Estimates from a network trained on simulations for possibly hypothetical materials:

ML-r2SCAN+rVV10 gives amorphous molybdenum-hydrogen (86 at.% Mo and 14 at.% H, density 3.125 g/cm³) (remark: a learned potential made the glass) a Young modulus of 339 GPa.
ML-r2SCAN+rVV10 gives amorphous molybdenum-carbon-hydrogen (15 at.% Mo, 59 at.% C and 26 at.% H, density 1.929 g/cm³) (remark: a learned potential made the glass) a Young modulus of 149 GPa.
ML-r2SCAN+rVV10 gives amorphous B7Se93 (remark: a learned potential made the glass) a Young modulus of 12.1 GPa.
ML-r2SCAN+rVV10 gives a-Zn-Ge-Hf-O (cation ratio Zn:Ge:Hf = 56:33:11) (remark: a learned potential made the glass) a Young modulus of 91 GPa.
ML-r2SCAN predicts that amorphous Co71Nb29 (remark: a learned potential made the glass; the modulus is about 15% above a fully relaxed glass's) has a Young modulus of 155 GPa.
ML-r2SCAN+rVV10 predicts that amorphous Ge18La11Se71 (remark: a learned potential made the glass) has a Young modulus of 18.6 GPa.
ML-r2SCAN+rVV10 predicts that amorphous Sn69Ga23In8 oxide (remark: a learned potential made the glass) has a Young modulus of 129 GPa.
ML-r2SCAN+rVV10 predicts that a-(Sc<sub>0.69</sub>Bi<sub>0.31</sub>)<sub>2</sub>O<sub>3</sub> (remark: a learned potential made the glass) has a Young modulus of 96 GPa.
ML-r2SCAN+rVV10 predicts that amorphous Ni50Al34Y10Hf6 oxynitride with 45% N (remark: a learned potential made the glass) has a Young modulus of 132 GPa.
ML-r2SCAN+rVV10 predicts that amorphous Zr74K26 oxide (remark: a learned potential made the glass) has a Young modulus of 92 GPa.
ML-r2SCAN+rVV10 predicts that a-Al<sub>18.1</sub>Si<sub>14.1</sub>La<sub>8.1</sub>O<sub>44.2</sub>N<sub>15.5</sub> (remark: a learned potential made the glass) has a Young modulus of 120 GPa.
ML-r2SCAN+rVV10 predicts that amorphous zirconium-silicon-antimony-selenium (32 at.% Zr, 20 at.% Si, 21 at.% Sb and 27 at.% Se) (remark: a learned potential made the glass) has a Young modulus of 62 GPa.